Crystal	Functional	Remark	Cation coordination number (mean)
amorphous Fe51Zr25Na24 oxide	ML-r²SCAN+rVV10	a learned potential made the glass	5.35